All results below come from a machine-learned surrogate that estimates what the named method would give; none is a calculation or measurement. Some random noise has been added.

When the NiAl(110)/fluorite-type ThO2(111) junction incorporating 3.2e14 B atoms per square centimetre (remark: this method failed a lab check: a work of adhesion's change between two substrates) is treated with ML-predicted r2SCAN+rVV10, the work of adhesion (energy per area to part the interface into relaxed surfaces, leaving the impurity where the energy is lower) is 1.7 J/m2.
The value we adopt for the ML-predicted HSE06 binding energy (neutral pair relative to its separate neutral parts, positive if bound) of Al2O3 (R-3c) containing the Al monovacancy and Se occupying one O site as nearest neighbours is about 4.7 eV.
If you need the capture energy (drop in energy on adding one neutral interstitial to the neutral cluster) for the S3V cluster in Si (Fd-3m) after capturing interstitial Ag, ML-predicted HSE06 gives 3.2 eV.
The ML-predicted HSE06 number for the trapping energy (energy released when the neutral cluster binds one more neutral interstitial) of a dopant-vacancy complex of composition Mg3V in germanium with interstitial Nb attached is about 2.67 eV.
In ML-predicted HSE06, the defect binding energy (pair and separate parts all uncharged, positive means bound) associated with Pt at an interstitial site as a nearest neighbour of a vacancy left by a missing In atom in InGaZnO4 (P2/m) is about 8.05 eV.
